Pb₄GeO₆ (Cc) | ML-r2SCAN | largest thin-film piezoelectric coefficient e_31,f: 0.50 C/m²
Zn₄Te₃Se (P4̄3m) | ML-r2SCAN+rVV10 and r2SCAN | largest thin-film piezoelectric coefficient e_31,f: 0.0291 C/m²
Ba3(PO4)2 (I-43d) | ML-r2SCAN | largest thin-film piezoelectric coefficient e_31,f: 0.153 C/m²
SrB₂S₄ (Cc) | ML-r2SCAN | largest thin-film piezoelectric coefficient e_31,f: 0.54 C/m²
CaSnO₃ (R3c) | ML-r2SCAN+U and PBEsol+U | largest thin-film piezoelectric coefficient e_31,f: 0.67 C/m²
CaGe4O9 (C2) | ML-r2SCAN | largest thin-film piezoelectric coefficient e_31,f: 1.01 C/m²
HfMnSi₂O₇ (C2) | ML-r2SCAN+U and HSE06 | largest thin-film piezoelectric coefficient e_31,f: 1.04 C/m²
La7AlP8 (F-43m) | ML-r2SCAN+rVV10 and r2SCAN | largest thin-film piezoelectric coefficient e_31,f: 0.257 C/m²
Mg₂SeS (I4̄2d) | ML-r2SCAN+rVV10 and r2SCAN | largest thin-film piezoelectric coefficient e_31,f: 0.312 C/m²
YAl3(LaO3)4 (R32) | ML-r2SCAN | largest thin-film piezoelectric coefficient e_31,f: 0.72 C/m²
Al₂BiAs (I4̄2d) | ML-r2SCAN | largest thin-film piezoelectric coefficient e_31,f: 0.139 C/m²
AgNbO₃ (R3c) | ML-r2SCAN | largest thin-film piezoelectric coefficient e_31,f: 6.7 C/m²
Bi₄Cu₄O₄Se₃Zn (P1) | ML-r2SCAN | largest thin-film piezoelectric coefficient e_31,f: 0.99 C/m²
BiPoI (P3m1) | ML-r2SCAN+rVV10 and r2SCAN | largest thin-film piezoelectric coefficient e_31,f: 0.225 C/m²
ScV₃O₉ (Cc) | ML-r2SCAN | largest thin-film piezoelectric coefficient e_31,f: 0.180 C/m²
Mg₂CdZn₂Se₅ (I4̄m2) | ML-r2SCAN+rVV10 and r2SCAN | largest thin-film piezoelectric coefficient e_31,f: 0.194 C/m²
Ca3Mo2O7 (Cc) | ML-r2SCAN+U and HSE06 | largest thin-film piezoelectric coefficient e_31,f: 0.47 C/m²
La2ScBi3O9 (Imm2) | ML-r2SCAN | largest thin-film piezoelectric coefficient e_31,f: 2.61 C/m²
LiGeBO₃ (P6̄) | ML-r2SCAN+U and HSE06 | largest thin-film piezoelectric coefficient e_31,f: 0.43 C/m²
In3(VO4)2 (I-43d) | ML-r2SCAN | largest thin-film piezoelectric coefficient e_31,f: 0.71 C/m²
SiSnGe₆O₁₆ (P1) | ML-r2SCAN | largest thin-film piezoelectric coefficient e_31,f: 0.339 C/m²
Co₃MnS₄ (P4̄3m) | ML-r2SCAN+U and HSE06 | largest thin-film piezoelectric coefficient e_31,f: 0.281 C/m²
Cu₃TaSe₃S (R3m) | ML-r2SCAN | largest thin-film piezoelectric coefficient e_31,f: 0.146 C/m²
Tl3GeTe2Se2 (Cmm2) | ML-r2SCAN+rVV10 and r2SCAN | largest thin-film piezoelectric coefficient e_31,f: 0.54 C/m²
La6Nd4Mg4Te2SO16 (I-43m) | ML-r2SCAN | largest thin-film piezoelectric coefficient e_31,f: 0.46 C/m²
PbSi₄O₉ (C2) | ML-r2SCAN | largest thin-film piezoelectric coefficient e_31,f: 1.03 C/m²
NaYMgTeSe2 (P-62m) | ML-r2SCAN | largest thin-film piezoelectric coefficient e_31,f: 0.173 C/m²
Ca3MoO6 (R3) | ML-r2SCAN | largest thin-film piezoelectric coefficient e_31,f: 0.88 C/m²
Cu₃NbSe₃S (R3m) | ML-r2SCAN | largest thin-film piezoelectric coefficient e_31,f: 0.154 C/m²
Zn₂AlPN₄ (I4̄) | ML-r2SCAN | largest thin-film piezoelectric coefficient e_31,f: 0.57 C/m²
SrTiGe3O9 (P-6c2) | ML-r2SCAN | largest thin-film piezoelectric coefficient e_31,f: 0.071 C/m²